{"compound": "amorphous Co80Ta20 oxide", "method": "ML-r²SCAN+rVV10", "remark": "a learned potential made the glass", "Young's modulus of elasticity [GPa]": 103}
{"compound": "non-crystalline Hf-Nb (6 at.% Nb, balance Hf, density 2.413 g/cm³)", "method": "ML-r²SCAN+rVV10", "remark": "a learned potential made the glass", "Young's modulus of elasticity [GPa]": 89}
{"compound": "amorphous Sc50B44Zr3Al3 oxynitride with 50% N", "method": "ML-r²SCAN+rVV10", "remark": "a learned potential made the glass", "Young's modulus of elasticity [GPa]": 121}
{"compound": "amorphous Sn76B13Zr11 oxide", "method": "ML-r²SCAN+rVV10", "remark": "a learned potential made the glass", "Young's modulus of elasticity [GPa]": 122}
{"compound": "germanium niobium yttrium lanthanum oxide glass (Ge0.5Nb0.19Y0.17La0.14O1.94)", "method": "ML-r²SCAN+rVV10", "remark": "a learned potential made the glass", "Young's modulus of elasticity [GPa]": 77}
{"compound": "Se-As-Ge-Te glass (24 at.% As, 24 at.% Ge and 7 at.% Te, balance Se)", "method": "ML-r²SCAN+rVV10", "remark": "a learned potential made the glass", "Young's modulus of elasticity [GPa]": 20.1}
{"compound": "non-crystalline Ta-B-P-Hf (16 at.% B, 8 at.% P and 7 at.% Hf, balance Ta)", "method": "ML-r²SCAN", "remark": "a learned potential made the glass; the modulus is about 15% above a fully relaxed glass's", "Young's modulus of elasticity [GPa]": 188}
{"compound": "S-Ge-Se-Sb glass (16 at.% Ge, 12 at.% Se and 5 at.% Sb, balance S)", "method": "ML-r²SCAN+rVV10", "remark": "a learned potential made the glass", "Young's modulus of elasticity [GPa]": 12.3}
{"compound": "Si23.5Al12.7B3.6O37.9N22.3 glass", "method": "ML-r²SCAN+rVV10", "remark": "a learned potential made the glass", "Young's modulus of elasticity [GPa]": 143}
{"compound": "zinc indium silicon oxide glass (Zn0.55In0.26Si0.19O1.32)", "method": "ML-r²SCAN+rVV10", "remark": "a learned potential made the glass", "Young's modulus of elasticity [GPa]": 92}
{"compound": "titanium silicon bismuth oxide glass (Ti0.6Si0.29Bi0.11O1.945)", "method": "ML-r²SCAN+rVV10", "remark": "a learned potential made the glass", "Young's modulus of elasticity [GPa]": 87}
{"compound": "zirconium lanthanum hafnium oxide glass (Zr0.44La0.43Hf0.13O1.785)", "method": "ML-r²SCAN+rVV10", "remark": "a learned potential made the glass", "Young's modulus of elasticity [GPa]": 108}
{"compound": "Si24.1Ta6.4Al5O50.3N14.2 glass", "method": "ML-r²SCAN+rVV10", "remark": "a learned potential made the glass", "Young's modulus of elasticity [GPa]": 102}
{"compound": "non-crystalline La-Si-Fe (13 at.% Si and 7 at.% Fe, balance La)", "method": "ML-r²SCAN", "remark": "a learned potential made the glass; the modulus is about 15% above a fully relaxed glass's", "Young's modulus of elasticity [GPa]": 31.6}
{"compound": "non-crystalline Ni-Si-Cu (9 at.% Si and 8 at.% Cu, balance Ni)", "method": "ML-r²SCAN", "remark": "a learned potential made the glass; the modulus is about 15% above a fully relaxed glass's", "Young's modulus of elasticity [GPa]": 124}
{"compound": "Se-Sb-Ga-Nb glass (27 at.% Sb, 16 at.% Ga and 15 at.% Nb, balance Se)", "method": "ML-r²SCAN+rVV10", "remark": "a learned potential made the glass", "Young's modulus of elasticity [GPa]": 37.3}
{"compound": "Ti-C-N glass (23 at.% C and 12 at.% N, balance Ti, density 2.530 g/cm³)", "method": "ML-r²SCAN+rVV10", "remark": "a learned potential made the glass", "Young's modulus of elasticity [GPa]": 213}
{"compound": "hafnium aluminum silicon scandium oxide glass (Hf0.38Al0.31Si0.18Sc0.13O1.78)", "method": "ML-r²SCAN+rVV10", "remark": "a learned potential made the glass", "Young's modulus of elasticity [GPa]": 130}
{"compound": "Si33.8B3.2Ba2.8O30.1N30.1 glass", "method": "ML-r²SCAN+rVV10", "remark": "a learned potential made the glass", "Young's modulus of elasticity [GPa]": 126}
{"compound": "Al-Zr-O glass (cation ratio Al:Zr = 96:4)", "method": "ML-r²SCAN+rVV10", "remark": "a learned potential made the glass", "Young's modulus of elasticity [GPa]": 163}
{"compound": "C-Ta-H glass (43 at.% Ta and 14 at.% H, balance C, density 1.936 g/cm³)", "method": "ML-r²SCAN+rVV10", "remark": "a learned potential made the glass", "Young's modulus of elasticity [GPa]": 178}
{"compound": "non-crystalline Fe-Ni-Si-Zr (21 at.% Ni, 18 at.% Si and 12 at.% Zr, balance Fe)", "method": "ML-r²SCAN", "remark": "a learned potential made the glass; the modulus is about 15% above a fully relaxed glass's", "Young's modulus of elasticity [GPa]": 138}
{"compound": "lanthanum phosphorus boron oxide glass (La0.53P0.24B0.23O1.74)", "method": "ML-r²SCAN+rVV10", "remark": "a learned potential made the glass", "Young's modulus of elasticity [GPa]": 67}
{"compound": "Co3H2 glass (density 1.944 g/cm³)", "method": "ML-r²SCAN+rVV10", "remark": "a learned potential made the glass", "Young's modulus of elasticity [GPa]": 140}